Surrogate-model predictions

When a nearest-neighbor pair of a beryllium atom at an interstitial site and carbon replacing an oxygen atom in monoclinic Ga2O3 is calculated with estimated HSE06, the reaction energy gain for C_O(+4) + Be_i(+2) → C_O–Be_i(+6) is -2.06 eV.
We ran ML-HSE06 on the first-neighbour pair formed by Cl at a site normally held by O and a single Mn interstitial in sapphire (Al2O3) (remark: shallow levels aren't counted) and found that its +4/+3 level relative to the VBM is 1.37 eV.